Machine-learning estimates, not calculations

We ran estimated DFT-HSE06 on I on O's site next to interstitial Cr in monoclinic ZrO2 (P21/c) (remark: shallow levels aren't counted) and found that its (6+/5+) charge transition level above the VBM is 0.28 eV.

When a Cu_{i}-Pd_{Si} pair in c-elemental silicon is calculated with ML-predicted DFT-HSE06 (remark: shallow levels aren't counted), the (1+/0) charge transition level above the VBM is 0.48 eV.

When In on Ga's site next to Mo on Ga's site in β-Ga2O3 (C2/m) is calculated with ML-DFT-HSE06 (remark: shallow levels aren't counted), the (1+/0) charge transition level above the VBM is 3.14 eV.

When a Na_{i}-S_{N} pair in wurtzite aluminium nitride is calculated with estimated DFT-HSE06 (remark: shallow levels aren't counted), the (2+/1+) charge transition level above the VBM is 4.59 eV.

We ran surrogate DFT-HSE06 on a Sr_{Hf}-I_{O} pair in ferroelectric orthorhombic hafnium dioxide (remark: shallow levels aren't counted) and found that its (4+/3+) charge transition level above the VBM is 0.39 eV.

We ran ML-estimated DFT-HSE06 on Ni on Mg's site next to Ti on Mg's site in MgO (Fm-3m) (remark: shallow levels aren't counted) and found that its (0/1-) charge transition level above the VBM is 5.32 eV.

When a Hf_{Al}-Be_{Al} pair in θ-aluminium oxide (C2/m) is calculated with ML-predicted DFT-HSE06 (remark: shallow levels aren't counted), the (1+/0) charge transition level above the VBM is 0.54 eV.

We ran estimated DFT-HSE06 on an O_{C}-Cu_{C} pair in 4H-carborundum (remark: shallow levels aren't counted) and found that its (1-/2-) charge transition level above the VBM is 3.13 eV.

We ran ML-DFT-HSE06 on Zr on O's site next to a vacancy of O in HfZrO4 (Pc) (an ordered alloy) (remark: shallow levels aren't counted) and found that its (0/1-) charge transition level above the VBM is 4.66 eV.

When Fe on W's site next to Lu on W's site in 2H-WSe2 (P63/mmc) is calculated with estimated DFT-HSE06 (remark: shallow levels aren't counted), the (1-/2-) charge transition level above the VBM is 0.78 eV.

When Se on O's site next to interstitial vanadium (V, which isn't a vacancy) in wurtzite BeO (P63mc) is calculated with ML-predicted DFT-HSE06 (remark: shallow levels aren't counted), the (2-/3-) charge transition level above the VBM is 9.18 eV.

When Sn on Ga's site next to interstitial K in zinc-blende GaAs (F-43m) is calculated with ML-predicted DFT-HSE06 (remark: shallow levels aren't counted), the (2+/0) charge transition level above the VBM is 1.25 eV.